| Crystal | Symmetry | System | Functional | Remark | Result |
|---|---|---|---|---|---|
| Ni3B/ZnSe (110) | - | - | ML-r2SCAN with HSE06 band edges | this method failed a lab check | electron barrier height 0.86 eV |
| crystalline Be3NbC4 on a-SiO2 | - | - | ML-DFT-r2SCAN | a learned potential made the glass; this method failed a lab check | WF_eff 3.77 eV |
| Pt3Sn(111) on MoO3(100) (molybdite structure) | - | - | ML-r2SCAN+rVV10 with HSE06 band edges | - | electron barrier height 0.40 eV |
| CaNiY4O8 | R3m | - | ML-r2SCAN+U | - | formation enthalpy -3.37 eV per atom |
| Te2H15C11NO4 | F222 | - | ML-DD-RSH-CAM with spin-orbit coupling | - | predicted energy gap 4.76 eV |
| strontium thioaluminate | Cccm | at 300 K | ML-r2SCAN+rVV10 | - | lattice thermal conductivity κl in the absence of isotopic disorder 4.7 W m⁻¹ K⁻¹ |
| amorphous 55.7Al2O3–36.1SiO2–8.2Y2O3 (mol%) | - | - | ML-r2SCAN with HSE06's shift | a learned potential made the glass; this method failed a lab check | predicted E_Tauc 6.09 eV |
| I4/mcm CoSn2(100) on P4mm PbTiO3(100) | - | - | ML-r2SCAN+rVV10 | this method failed a lab check | work of separation 0.68 J/m2 |